# Learned estimates of DFT results for materials that may not exist (not first-principles results)

We ran ML-r2SCAN on amorphous silicon yttrium oxynitride (Si0.69Y0.31O1.274N0.381) (remark: a learned potential made the glass) and found that its formation energy is -2.7 eV/atom.
When amorphous Se0.72Ge0.17Si0.11 is calculated with ML-r²SCAN+D3 (remark: a learned potential made the glass), the formation energy is -0.2 eV/atom.
We ran ML-r2SCAN on amorphous silicon yttrium scandium oxynitride (Si0.69Y0.23Sc0.08O1.507N0.225) (remark: a learned potential made the glass) and found that its formation energy is -2.9 eV/atom.
When amorphous S0.71Te0.19Ga0.07Si0.03 is calculated with ML-r²SCAN+D3 (remark: a learned potential made the glass), the formation energy is -0.1 eV/atom.